Estimated by a model fitted to DFT

4H-SiC, interstitial Mg atoms in charge state +2 | ML-estimated HSE06 | activation energy for migration 2.52 eV
zinc-blende ZnTe, W_Zn with a neighbouring V_Zn [-2] | ML-predicted HSE06 | migration barrier 1.67 eV
La2O3, P_O with a neighbouring V_O with charge +3, hexagonal | ML-estimated r2SCAN | hopping barrier for long-range diffusion 1.4 eV
wurtzite AlN, interstitial Ti atoms [+3] | ML-predicted r2SCAN | migration enthalpy 2.09 eV